Machine-learning estimates, not calculations

compound	space group	case	theory	result
GaSb	-	pair made of an interstitial vanadium atom and a silicon-for-antimony substitution	estimated HSE06 hybrid DFT	binding energy (positive if they attract) (Fermi level at the valence band's top) 0.47 eV
polar orthorhombic HfO2	-	La substituting for Hf paired with a single Fe atom replacing Hf at nearest-neighbour distance	ML-estimated HSE06	binding energy (positive if they attract) (between neutral defects) 0.72 eV
quartz (SiO2)	P3221	Sc atom occupying a Si site paired with interstitial K	ML-estimated HSE06	binding energy for all-neutral constituents 7.42 eV
4H-SiC	-	1NN complex of Be occupying one Si site with a single N interstitial	ML-HSE06	association energy for Be_Si(-1) + N_i(+1) → Be_Si–N_i(0) 2.85 eV
c-In2O3	-	single Be atom replacing In and the N_i defect on neighbouring sites	surrogate HSE06	fixed-charge binding energy for Be_In(-1) + N_i(+2) → Be_In–N_i(+1) 2.26 eV
wurtzite AlN	P63mc	Ba on Al's site next to Fe on Al's site	ML-predicted HSE06	binding energy in the neutral charge state 0.54 eV
2H-WSe2	-	Ti_W-K_i pair	ML-predicted HSE06	energy lowering upon pairing, Ti_W(-1) + K_i(+1) → Ti_W–K_i(0) 0.5 eV
wurtzite GaN	P63mc	Cr at an interstitial site directly beside one In atom in place of a host Ga atom	estimated HSE06	binding energy of the neutral pair 0.13 eV
Ge-I	-	In_Ge-Na_i pair	ML-HSE06	binding energy of the neutral pair 1.17 eV
zinc-blende InP	-	Ga at a P site paired with a Ni atom at an interstitial site	ML-HSE06	complex binding energy for total charge -1 0.6 eV
silicon	-	nearest-neighbor pair of a cobalt interstitial and a Co_i interstitial	estimated HSE06	neutral binding energy 0.52 eV
Si2N2O	Cmc21	complex of a single Ga atom replacing Si and the W_Si substitutional defect at nearest-neighbour separation	ML-predicted HSE06	charge-conserving binding energy for Ga_Si(-1) + W_Si(-1) → Ga_Si–W_Si(-2) -0.55 eV
alpha-Al2O3	-	C_Al-Mo_Al complex	ML-estimated HSE06	association energy for C_Al(+1) + Mo_Al(+1) → C_Al–Mo_Al(+2) 0.62 eV
monoclinic Ga2O3	-	nearest-neighbor pair of a Li interstitial and substitutional Re on the Ga sublattice	ML-predicted HSE06	E_B (neutral) 0.1 eV
molybdenite (MoS2)	P63/mmc	K on Mo's site next to interstitial H	ML-predicted HSE06	binding energy of the neutral pair 1.99 eV
rutile SnO2	-	complex of a single Cu interstitial and the La-on-Sn substitution at nearest-neighbour separation	estimated HSE06	pair binding energy for a Fermi level at the valence band's top 0.46 eV